# Predictions of a model fitted to DFT for materials that may not exist

Hf2ZrC3 (Pnma) | ML-r2SCAN meta-GGA | plasma frequency: 3.26 eV
ScAlPd14 (P4/mmm) | ML-r2SCAN meta-GGA | plasma frequency: 4.24 eV
UNb7Se2O14 (C2) | ML-r2SCAN meta-GGA | plasma frequency: 0.79 eV
ZrTaCo2Ir2Zn2 (P3m1) | ML-r2SCAN meta-GGA | plasma frequency: 2.69 eV
SrCaCo2 (P4/mmm) | ML-r2SCAN meta-GGA | plasma frequency: 2.88 eV
Ba2CuNb4Ge3 (P-4m2) | ML-r2SCAN meta-GGA | plasma frequency: 2.63 eV
YScCo9Ir (P4mm) | ML-r2SCAN meta-GGA | plasma frequency: 3.21 eV
Nb2RhAu3Ga4 (P-4m2) | ML-r2SCAN meta-GGA | plasma frequency: 3.48 eV
RhSiTe2 (Cmce) | ML-r2SCAN+rVV10 | plasma frequency: 2.68 eV
GePd (P4/nmm) | ML-r2SCAN meta-GGA | plasma frequency: 5.74 eV
GdCo2Ni3 (Cmmm) | ML-r2SCAN meta-GGA | plasma frequency: 4.02 eV
Pr4Zr2CuAs3Se5 (Fd-3m) | ML-r2SCAN meta-GGA | plasma frequency: 2.72 eV
TaMn2Nb3Fe6 (P4mm) | ML-r2SCAN meta-GGA | plasma frequency: 3.17 eV
Cu3Ni10Ag2Pt5 (P-31m) | ML-r2SCAN meta-GGA | plasma frequency: 4.92 eV
Y8H9Rh4 (C2/m) | ML-r2SCAN meta-GGA | plasma frequency: 2.33 eV
Ca2ScFeBi (P4/mmm) | ML-r2SCAN meta-GGA | plasma frequency: 2.29 eV
Mn2Ga3 (P4/mmm) | ML-r2SCAN meta-GGA | plasma frequency: 3.79 eV
LiMnNiGe (F-43m) | ML-r2SCAN meta-GGA | plasma frequency: 5.44 eV
Sr3Mg7Fe2 (R-3m) | ML-r2SCAN meta-GGA | plasma frequency: 2.62 eV
Y4Pt3IrSi4 (P-4m2) | ML-r2SCAN meta-GGA | plasma frequency: 3.36 eV
La8Bi5Sb (I-4) | ML-r2SCAN+rVV10 | plasma frequency: 1.57 eV
Hg2TaNb4O9 (Pmm2) | ML-r2SCAN meta-GGA | plasma frequency: 2.88 eV
MnV2B4MoPt (C2/c) | ML-r2SCAN meta-GGA | plasma frequency: 2.60 eV
In6Ir16Ge7 (Fm-3m) | ML-r2SCAN meta-GGA | plasma frequency: 2.32 eV